These calculated values have been blurred a little, so none is exact

Crystal  Case  Theory  Pairing energy (positive means attraction) for (Pt(Si)–V(Si))′′ from Pt(Si)′ + V(Si)′ [eV]
silicon-I  Pt-vacancy complex (PtSi–VSi)  approximate HSE06  4.32